ML estimates for real and hypothetical materials.

Q: What does ML-r2SCAN+U give for Mg15VFeO18 (C2)?
A: The elastic constant C11 is 326 GPa.

Task: estimate the ML-r²SCAN result for Ga4In3Cr (P4/mmm).
Answer: elastic constant C11 81 GPa

Q: What does ML-r2SCAN+U give for FeSb3O9 (Cc)?
A: The elastic constant C11 is 244 GPa.

Q: What does ML-r2SCAN+rVV10 and r2SCAN give for BaSrAgBi (F-43m)?
A: The elastic constant C11 is 64 GPa.

Task: estimate the ML-r2SCAN+rVV10 result for MnMoTeSe3 (P3m1).
Answer: elastic constant C11 130 GPa

Task: estimate the ML-r2SCAN+rVV10 result for Sc9CdGe2Te6 (Pbcn).
Answer: elastic constant C11 123 GPa

Task: estimate the ML-r2SCAN+rVV10 result for KPt2Se3 (R-3m).
Answer: elastic constant C11 101 GPa

Task: estimate the ML-r²SCAN result for rubidium triborate (P212121).
Answer: elastic constant C11 64 GPa